Estimates for ideal, clean interfaces

Q: What does estimated r2SCAN+rVV10 give for Nb6C5 (11-1) (C2/m) on top of TiC (100) (Fm-3m)?
A: The W_sep is 3.04 J m-2.

Q: What does estimated r2SCAN+rVV10 give for Mg (0001) on a fluorite-type NiSi2 (110) substrate (remark: this method has passed no lab check, and failed one on pairs that react)?
A: The W_sep is 1.79 J m-2.

Q: What does estimated r2SCAN+rVV10 give for WC (10-11) (P-6m2) on top of BaAg5 (0001) (P6/mmm)?
A: The W_sep is 2.39 J m-2.

Q: What does estimated r2SCAN+rVV10 give for Sr (111) on a cubic perovskite-type KTaO3 (110) substrate (remark: this method failed a lab check: a work of adhesion's change between two substrates)?
A: The W_sep is 1.15 J m-2.

Q: What does estimated r2SCAN+rVV10 give for I4/mcm TiSb2(101) on Fddd BaAu2P4(001) (remark: this method failed a lab check: work of separation)?
A: The W_sep is 1.69 J m-2.

Q: What does estimated r2SCAN+rVV10 give for Ti3AlN (110) (Pm-3m) on top of PtGe (101) (Pnma)?
A: The W_sep is 4.27 J m-2.

Task: estimate the estimated r2SCAN+rVV10 result for Cr (100) (Im-3m) on top of HoS (100) (Fm-3m).
Answer: W_sep 1.64 J m-2

Task: estimate the estimated r2SCAN+rVV10 result for ZrTe (10-10) (P-6m2) on top of TlCl (100) (Pm-3m) (remark: this method failed a lab check: work of separation).
Answer: W_sep 0.29 J m-2

Task: estimate the estimated r2SCAN+rVV10 result for Y5Ge3 (0001) (P63/mcm) on top of V6C5 (0001) (P3112).
Answer: W_sep 3.47 J m-2

Task: estimate the estimated r2SCAN+rVV10 result for NbSe2 (0001) (P63/mmc) on top of K3OI (110) (Pm-3m) (remark: this method failed a lab check: work of separation).
Answer: W_sep 0.41 J m-2

Task: estimate the estimated r2SCAN+rVV10 result for Fm-3m TiN(100) on Cmcm YSi(001).
Answer: W_sep 1.23 J m-2

Task: estimate the estimated r2SCAN+rVV10 result for Fm-3m HoAs(100) on Cmmm Ta5B6(010).
Answer: W_sep 2.18 J m-2

Task: estimate the estimated r2SCAN+rVV10 result for Cmcm ZrSi(010) on F-43m GaAs(100) (remark: this method failed a lab check: work of separation).
Answer: W_sep 1.8 J m-2

Task: estimate the estimated r2SCAN+rVV10 result for Ir (111) (Fm-3m) on top of Hf3Al3C5 (0001) (P63/mmc).
Answer: W_sep 4.55 J m-2

Task: estimate the estimated r2SCAN+rVV10 result for R-3m NaLuS2(10-14) on Pnma Sb2Se3(100).
Answer: W_sep 0.34 J m-2

Q: What does estimated r2SCAN+rVV10 give for Th (100) (Fm-3m) on top of Pt2Ge3 (100) (Pnma)?
A: The W_sep is 3.6 J m-2.